{"formula": "CsNa2VSe4 (-111)", "sg": "P1", "xc": "ML-r2SCAN+rVV10", "surface energy [J/m²]": 0.27}